Estimates for ideal, clean interfaces

We ran ML-predicted r2SCAN+rVV10 on F-43m SiGe(110) on Pa-3 SrN2O6(110) and found that its work of separation is 0.48 J/m². When rock-salt InTe (100) on top of tetragonal BiOF (001) is calculated with ML-predicted r2SCAN+rVV10 (remark: this method failed a lab check: work of separation), the work of separation is 0.4 J/m².